# Learned estimates of DFT results for materials that may not exist (not calculations)

ML-r2SCAN+rVV10 gives FeNi₃(110) deposited on FeCo(110) a contact potential difference Φ(film) − Φ(substrate) of -0.62 eV.

ML-r2SCAN+U predicts that CuP₂O₆ [P4₂nm] has a m*_DOS,h of 12.3 m_e.